{"compound": "Mg2Cu3O4F2", "space_group": "I4/mmm", "system": "at 300 K", "method": "ML-r²SCAN", "isotopically pure lattice thermal conductivity [W/(m·K)]": 10}
{"compound": "Rb5La6AmNpO18", "space_group": "R-3", "method": "ML-r²SCAN", "isotope-pure κ_ph at T = 300 K, averaged over directions (BTE, r2SCAN) [W/(m·K)]": 2.2}
{"compound": "BiInZnSe4", "space_group": "Fd-3m", "system": "300 K", "method": "ML-r2SCAN+rVV10", "isotopically pure lattice thermal conductivity [W/(m·K)]": 1.4}
{"compound": "Al8In3BP12", "space_group": "P1", "system": "300 K", "method": "ML-r²SCAN", "isotopically pure lattice thermal conductivity [W/(m·K)]": 22}
{"compound": "Cs2ReN3", "space_group": "Cc", "system": "at 300 K", "method": "ML-r²SCAN", "isotopically pure lattice thermal conductivity [W/(m·K)]": 1.0}
{"compound": "Mo3Ni5Mg2Ca6O22", "space_group": "R3", "system": "300 K", "method": "ML-r2SCAN+U", "isotopically pure lattice thermal conductivity [W/(m·K)]": 3.1}
{"compound": "YInO3", "space_group": "P21/m", "system": "at 300 K", "method": "ML-r²SCAN", "isotopically pure lattice thermal conductivity [W/(m·K)]": 11}
{"compound": "PdCaBa3O6", "space_group": "P2_1", "system": "300 K", "method": "ML-r²SCAN", "isotopically pure lattice thermal conductivity [W/(m·K)]": 3.2}
{"compound": "Mn4P6O12S", "space_group": "I-43m", "system": "at 300 K", "method": "ML-r²SCAN", "isotopically pure lattice thermal conductivity [W/(m·K)]": 4}
{"compound": "K2GeSe3", "space_group": "I-4", "method": "ML-r2SCAN+rVV10", "isotope-pure κ_ph at T = 300 K, averaged over directions (BTE, r2SCAN) [W/(m·K)]": 0.5}
{"compound": "TbLaTeO6", "space_group": "P-31c", "system": "300 K", "method": "ML-r²SCAN", "isotopically pure lattice thermal conductivity [W/(m·K)]": 5}
{"compound": "Al2GeO5", "space_group": "Pnma", "system": "300 K", "method": "ML-r²SCAN", "isotopically pure lattice thermal conductivity [W/(m·K)]": 15}
{"compound": "Mg3Sb3PSe14", "space_group": "R-3m", "system": "300 K", "method": "ML-r2SCAN+rVV10", "isotopically pure lattice thermal conductivity [W/(m·K)]": 2.0}
{"compound": "Nb2CaO6", "space_group": "Pbam", "method": "ML-r²SCAN", "isotope-pure κ_ph at T = 300 K, averaged over directions (BTE, r2SCAN) [W/(m·K)]": 4}
{"compound": "Cr3Bi2FeO9", "space_group": "P-3m1", "system": "at 300 K", "method": "ML-r2SCAN+U", "isotopically pure lattice thermal conductivity [W/(m·K)]": 5}
{"compound": "In4Y2O9", "space_group": "P-3c1", "system": "temperature: 300", "method": "ML-r²SCAN", "isotope-pure κ_ph at T = 300 K, averaged over directions (BTE, r2SCAN) [W/(m·K)]": 8}
{"compound": "Bi2Rh2NbY", "space_group": "Pmn2_1", "system": "300 K", "method": "ML-r²SCAN", "isotopically pure lattice thermal conductivity [W/(m·K)]": 6}
{"compound": "Pr(SO4)F", "space_group": "P21/c", "system": "at 300 K", "method": "ML-r²SCAN", "isotopically pure lattice thermal conductivity [W/(m·K)]": 1.6}
{"compound": "Be2CuTa2O8", "space_group": "P2/c", "system": "at 300 K", "method": "ML-r2SCAN+U", "isotopically pure lattice thermal conductivity [W/(m·K)]": 8}
{"compound": "PbSi2B2O8", "space_group": "P-31m", "system": "300 K", "method": "ML-r²SCAN", "isotopically pure lattice thermal conductivity [W/(m·K)]": 7}
{"compound": "ZrReSe4", "space_group": "Pmma", "system": "temperature: 300", "method": "ML-r2SCAN+rVV10", "isotope-pure κ_ph at T = 300 K, averaged over directions (BTE, r2SCAN) [W/(m·K)]": 12}
{"compound": "SrGe2O5", "space_group": "Cmce", "system": "at 300 K", "method": "ML-r²SCAN", "isotopically pure lattice thermal conductivity [W/(m·K)]": 3.0}
{"compound": "Sr3Ca2O5", "space_group": "P-3m1", "system": "at 300 K", "method": "ML-r²SCAN", "isotopically pure lattice thermal conductivity [W/(m·K)]": 6}
{"compound": "Y2ThSiON4", "space_group": "I4/mcm", "system": "temperature: 300", "method": "ML-r²SCAN", "isotope-pure κ_ph at T = 300 K, averaged over directions (BTE, r2SCAN) [W/(m·K)]": 4}